{"formula": "platinum dialuminide/silicon(100) interface, with Ge segregated at the interface", "xc": "ML-r²SCAN with HSE06 band edges", "remark": "this method failed a lab check", "φ_Bn [eV]": 0.6}
{"formula": "TiAl on H-terminated diamond(001)", "xc": "ML-r²SCAN with HSE06 band edges", "remark": "this method failed a lab check", "φ_Bn [eV]": 4.9}
{"formula": "HfRh/silicon(111) interface, with Ga segregated at the interface", "xc": "ML-r²SCAN with HSE06 band edges", "remark": "this method failed a lab check", "φ_Bn [eV]": 0.5}
{"formula": "VN on AlN(000-1)", "xc": "ML-r²SCAN with HSE06 band edges", "remark": "this method failed a lab check", "φ_Bn [eV]": 3.0}
{"formula": "titanium monotelluride/O-terminated diamond(111) interface", "xc": "ML-r²SCAN with HSE06 band edges", "remark": "this method failed a lab check", "φ_Bn [eV]": 2.9}
{"formula": "chromium/germanium(110) interface", "xc": "ML-r²SCAN with HSE06 band edges", "remark": "this method failed a lab check", "φ_Bn [eV]": 0.5}
{"formula": "dihafnium silicide/aluminum nitride (000-1) interface", "xc": "ML-r²SCAN with HSE06 band edges", "remark": "this method failed a lab check", "φ_Bn [eV]": 2.0}
{"formula": "titanium monotelluride/c-BN(001) interface", "xc": "ML-r²SCAN with HSE06 band edges", "remark": "this method failed a lab check", "φ_Bn [eV]": 2.9}
{"formula": "chromium diboride/InGaAs2(001) interface", "xc": "ML-r²SCAN with HSE06 band edges", "remark": "this method failed a lab check", "φ_Bn [eV]": -0.1}
{"formula": "La on ZnSe(110)", "xc": "ML-r²SCAN with HSE06 band edges", "remark": "this method failed a lab check", "φ_Bn [eV]": 0.3}
{"formula": "Hf5Si3/6H-SiC(0001) interface", "xc": "ML-r²SCAN with HSE06 band edges", "remark": "this method failed a lab check", "φ_Bn [eV]": 0.7}
{"formula": "Ru2Si/β-Ga2O3(001) interface", "xc": "ML-r²SCAN with HSE06 band edges", "remark": "this method failed a lab check", "φ_Bn [eV]": 0.6}
{"formula": "BeAu on 4H-SiC(0001)", "xc": "ML-r²SCAN with HSE06 band edges", "remark": "this method failed a lab check", "φ_Bn [eV]": 1.6}
{"formula": "RhBi/SiGe(110) interface", "xc": "ML-r²SCAN with HSE06 band edges", "remark": "this method failed a lab check", "φ_Bn [eV]": 0.8}
{"formula": "scandium monoselenide/gallium nitride (000-1) interface", "xc": "ML-r²SCAN with HSE06 band edges", "remark": "this method failed a lab check", "φ_Bn [eV]": 0.2}
{"formula": "Ti2Pd/InAlP2(001) interface", "xc": "ML-r²SCAN with HSE06 band edges", "remark": "this method failed a lab check", "φ_Bn [eV]": 1.0}
{"formula": "NbRh on GaP(001)", "xc": "ML-r²SCAN with HSE06 band edges", "remark": "this method failed a lab check", "φ_Bn [eV]": 1.1}
{"formula": "YPd3/InGaAs2(110) interface", "xc": "ML-r²SCAN with HSE06 band edges", "remark": "this method failed a lab check", "φ_Bn [eV]": 0.0}
{"formula": "titanium hydride/H-terminated diamond(111) interface", "xc": "ML-r²SCAN with HSE06 band edges", "remark": "this method failed a lab check", "φ_Bn [eV]": 4.8}
{"formula": "rhodium dioxide/In2AsP(001) interface", "xc": "ML-r²SCAN with HSE06 band edges", "remark": "this method failed a lab check", "φ_Bn [eV]": 0.2}
{"formula": "NbRh3/gallium arsenide (110) interface", "xc": "ML-r²SCAN with HSE06 band edges", "remark": "this method failed a lab check", "φ_Bn [eV]": 0.6}
{"formula": "lanthanum monogermanide/6H-SiC(0001) interface", "xc": "ML-r²SCAN with HSE06 band edges", "remark": "this method failed a lab check", "φ_Bn [eV]": 0.8}
{"formula": "Ca2In/boron phosphide (110) interface", "xc": "ML-r²SCAN with HSE06 band edges", "remark": "this method failed a lab check", "φ_Bn [eV]": 1.4}
{"formula": "RhBi/4H-SiC(0001) interface", "xc": "ML-r²SCAN with HSE06 band edges", "remark": "this method failed a lab check", "φ_Bn [eV]": 1.3}
{"formula": "RhGa/4H-SiC(000-1) interface", "xc": "ML-r²SCAN with HSE06 band edges", "remark": "this method failed a lab check", "φ_Bn [eV]": 1.4}
{"formula": "LaGa2 on c-BN(001)", "xc": "ML-r²SCAN with HSE06 band edges", "remark": "this method failed a lab check", "φ_Bn [eV]": 3.3}
{"formula": "TiC on AlGaAs2(110)", "xc": "ML-r²SCAN with HSE06 band edges", "remark": "this method failed a lab check", "φ_Bn [eV]": 0.7}
{"formula": "ScAg4/germanium(110) interface", "xc": "ML-r²SCAN with HSE06 band edges", "remark": "this method failed a lab check", "φ_Bn [eV]": 0.4}
{"formula": "Mg2Cu on CdSe(10-10)", "xc": "ML-r²SCAN with HSE06 band edges", "remark": "this method failed a lab check", "φ_Bn [eV]": -0.3}
{"formula": "NiAs on GaN(0001)", "xc": "ML-r²SCAN with HSE06 band edges", "remark": "this method failed a lab check", "φ_Bn [eV]": 0.8}
{"formula": "HfOs/InAlP2(001) interface", "xc": "ML-r²SCAN with HSE06 band edges", "remark": "this method failed a lab check", "φ_Bn [eV]": 1.0}
{"formula": "Zr2Pd on α-Ga2O3(0001)", "xc": "ML-r²SCAN with HSE06 band edges", "remark": "this method failed a lab check", "φ_Bn [eV]": 0.0}